# Estimates from a network trained on simulations for known or invented materials (not simulated directly)

## Ra2Gd2Si4O13 (space group C2/c), 300 K
ML-DFT (r2SCAN) results
tunnelling percent of conductivity: 15.0